Estimates, from a fitted model

For each compound: ML-estimated formation enthalpy [eV per atom]; ML-estimated Debye temperature [K]; ML-estimated thermal conductivity [W m⁻¹ K⁻¹]; ML-estimated hardness H [GPa]
ScIn2Se2Cl5 = -1.51 170 1.08 1.11
DyVSiPt2Au = -0.80 250 2.24 5.6
Nb2Ni2O7 = -2.29 500 3.09 8.3
Sr3Ho4Se3O18 = -2.66 390 1.73 5.5
indium arsenate (InAsO4) = -1.69 390 10.6 6.2
Te0.8GaSe0.2 = -0.58 190 4.79 0.91
Na2N2F2O5 = -1.12 300 1.33 0.334
VB4 = -0.45 1200 54 31.0
Nb2FeNi (Pm-3m) = -0.16 330 15.0 7.7
K2CeCl6 = -2.28 170 1.22 0.86
Mg9O2 (I41/amd) = -0.82 470 44.9 1.76
Ca6CrGa3Pt7 = -0.83 240 17.7 5.2
MoF4 = -2.50 310 4.05 3.55
Ag2S3 (Cmc21) = -0.07 180 0.64 1.00
TmOs2 = -0.33 270 10.7 8.7
Nb2Ge17 = -0.09 360 14.9 5.5